Estimates, from a fitted model

Columns: ML-estimated ionization energy [electron-volts]; ML-estimated Debye temperature [K]; ML-estimated average volume per atom [Å³]; ML-estimated energy of formation [eV/atom]; ML-estimated tensile modulus [GPa]
V₂Nb₄BaSe₈S₂ is 4.98, 270, 20.8, -1.2, 109
CaO₂ is 5.49, 560, 12.15, -2.3, 138
InO is 5.82, 270, 17.51, -1.6, 77
Sn₅Zn₄K₅H₄O₁₇N is 6.08, 340, 13.97, -1.7, 77
SnMgO₃ (Pnma) is 7.66, 600, 10.83, -2.4, 246
CSN (P2₁2₁2₁) is 7.02, 200, 18.00, 0.49, 13.1
Cs3Na2GeP3 (Pnma) is 1.89, 190, 31.0, -0.55, 28.8
Ag₂CuZr₈H₁₂N₁₆ is 4.65, 440, 10.29, -0.8, 129